{"compound": "Y3Fe21Co3Ni11", "space_group": "R-3m", "method": "ML-DFT (r2SCAN)", "Im ε_inter at ħω = 2 eV": 22}
{"compound": "YCo2Sn2", "space_group": "P21/m", "method": "ML-DFT (r2SCAN)", "Young's modulus [GPa]": 78}